Rough figures, taken from calculations and perturbed at random

{"formula": "orthorhombic Si₂N₂O", "case": "vanadium hopping between interstitial positions, charge state +2, unpaired electrons: 3", "xc": "approximate DFT-r2SCAN", "barrier to migration in the [0 0 1] direction [eV]": 0.13}
{"formula": "Si3N4", "sg": "P63/m", "case": "migration of interstitial Sn, β-phase, charge 0", "xc": "approximate r2SCAN", "rate-limiting migration barrier (along [0 0 1]) [eV]": 0.02}
{"formula": "ZnS", "sg": "F-43m", "case": "Na_int(+1), zinc-blende", "xc": "approximate r2SCAN", "kinetic barrier to long-range diffusion (in all three dimensions) [eV]": 1.07}
{"formula": "CaF2", "sg": "Fm-3m", "case": "vacancy-mediated Zn diffusion, fluorite-type, on Ca's site, paired with a vacancy of Ca, charge -2", "xc": "approximate r2SCAN", "energy barrier for diffusion (excluding formation) (in all three dimensions) [eV]": 1.91}
{"formula": "MgO", "case": "Pt atom at an interstitial site in charge state +2, rock-salt", "xc": "approximate HSE06", "migration energy (in all three dimensions) [eV]": 0.98}
{"formula": "LaAlO3", "case": "+3 state of Ga(i), rhombohedral", "xc": "approximate r2SCAN", "kinetic barrier to long-range diffusion (along [1 2 -1]) [eV]": 0.06}
{"formula": "BN", "sg": "F-43m", "case": "vacancy-assisted Ga on B sites (with V_B) with charge -3, zinc-blende", "xc": "approximate r2SCAN", "kinetic barrier to long-range diffusion (in all three dimensions) [eV]": 3.33}
{"formula": "4H-SiC", "case": "-2 state of Si-site Sb with an adjacent Si vacancy, unpaired electrons: 1", "xc": "approximate HSE06", "activation energy for migration (at least along [1 2 0]) [eV]": 3.11}
{"formula": "SnO", "case": "Zn(i) [0], tetragonal", "xc": "approximate r2SCAN", "migration barrier (within the (0 0 1) plane) [eV]": 0.72}
{"formula": "GaN", "sg": "P63mc", "case": "Sn_i in the +4 charge state, wurtzite", "xc": "approximate r2SCAN", "remark": "In r2SCAN a form with the displaced host atom further from the guest, or the host further rearranged, lies up to 0.5 eV below the lowest compact form", "diffusion barrier (within the (0 0 1) plane) [eV]": 1.68}
{"formula": "monoclinic ZrO2", "case": "interstitial Cl atom in charge state +1", "xc": "approximate r2SCAN", "remark": "The r2SCAN search in 96 sites also met a path whose top is at only about 1.2 eV", "migration barrier (within the (1 0 0) plane) [eV]": 1.52}
{"formula": "In0.5Ga0.5As, with In and Ga in alternate (001) planes (the real alloy is mostly random)", "case": "Zn interstitial in the +2 charge state", "xc": "approximate r2SCAN", "diffusion barrier (within the (0 0 1) plane) [eV]": 0.88}
{"formula": "zinc-blende ZnSe", "case": "Cd on Zn moving with a neighbouring V_Zn, q = -2", "xc": "approximate HSE06", "migration barrier (in all three dimensions) [eV]": 1.5}
{"formula": "GaAs", "case": "mobile interstitial Zn in the 0 charge state, zinc-blende", "xc": "approximate r2SCAN", "migration barrier (in all three dimensions) [eV]": 1.57}
{"formula": "zinc-blende AlAs", "case": "interstitially diffusing S in charge state 0", "xc": "approximate r2SCAN", "activation energy for migration (in all three dimensions) [eV]": 0.81}
{"formula": "Si", "sg": "Fd-3m", "case": "+2 state of Ge_i, diamond-cubic", "xc": "approximate HSE06", "remark": "In r2SCAN, at the highest saddle, a mostly empty level lies below the host's valence edge, so the defect may not quite hold this charge there", "kinetic barrier to long-range diffusion (in all three dimensions) [eV]": 1.5}